Properties predicted by machine learning for possibly hypothetical materials

[ML-r2SCAN+rVV10] Al4SbP2Se10 (space group C2/c): formation energy = -0.6 eV/atom
[ML-DFT (r2SCAN)] YSiO3F (space group P-62c): formation energy = -3.6 eV/atom
[ML-DFT (r2SCAN)] HfRu3Al2 (space group P4/mmm): formation energy = -0.8 eV/atom
[ML-DFT (r2SCAN)] La2PtZn5 (space group Cmcm): formation energy = -0.5 eV/atom